Estimated by a model fitted to DFT

Calculations on a single Na interstitial and the N_i defect side by side in silicon with ML-predicted HSE06 yield a binding energy in the neutral charge state of 1.48 eV.
With ML-estimated HSE06, we obtain for Ca occupying one Zr site immediately neighbouring the In-on-Zr substitution in monoclinic ZrO2 [P21/c] a binding energy (positive if they attract) (Ca_Zr(-2) + In_Zr(-1) → Ca_Zr–In_Zr(-3)) of -0.27 eV.